Predictions of a model fitted to DFT for real and hypothetical materials (not first-principles results):

Rb(H2S)(SeH) in C2/m, (151) surface | ML-r²SCAN+rVV10 | ionization potential 5.2 eV
RuAs2Se7 in P21, (100) surface | ML-r2SCAN | ionization potential 5.5 eV
Na₃SeBr in Pm3̄m, (110)-oriented surface | ML-r2SCAN | ionization potential 3.7 eV
Mg₃TeO₆ (magnesium orthotellurate) in R3̄, (112̄0)-oriented surface | ML-r2SCAN | ionization potential 5.8 eV